| compound | space group | functional | remark | result |
|---|---|---|---|---|
| orthorhombic NdPdMg intermetallic | Pnma | ML-DFT (r2SCAN) | 4f levels left out | predicted band-gap energy 0.00 eV |
| Si26.8Mg7.6Zn5.6O46.9N13.2 glass | - | ML-DFT (r2SCAN) | a learned potential made the glass | ε(0) 7.14 |
| triclinic Y2Fr4Te2H3Br9 | P1 | ML-hybrid DFT (HSE06) | - | predicted band-gap energy 3.15 eV |
| La(111)/Mo-ended Mo2B(001) | - | ML-r2SCAN+rVV10 | this method failed a lab check | interfacial cleavage energy 3.11 J/m^2 |
| monoclinic Ga12Si2Ge4Sb6S9 | P21 | ML-r2SCAN+rVV10 | - | isotropic average of the lattice thermal conductivity tensor at 300 K without isotopic disorder (phonon Boltzmann equation, r2SCAN meta-GGA) 7.4 W/m·K |
| a-Nd2Si2O7 on top of monolayer WSe2 | - | ML-r2SCAN with hybrid band edges | a learned potential made the glass; this method failed a lab check; 4f levels left out | CBO (Nd2Si2O7 − WSe2) 2.36 eV |
| monoclinic barium scandium indium antimonide (Ba3ScInSb4) | Cc | ML-DFT (r2SCAN) | - | optical dielectric constant 9.8 |
| tetragonal MgTi4Mn2 intermetallic | I4/mmm | ML-DFT (r2SCAN) | - | modulus of rigidity 43.1 GPa |